ML estimates for possibly hypothetical materials:

At the ML-r²SCAN with HSE06 band edges level, Mg on Cu's site in Cu2CdGeSe2S2 (Fmm2) (remark: further charges may be stable) shows a transition level above valence band (+1/0) of 1.21 eV.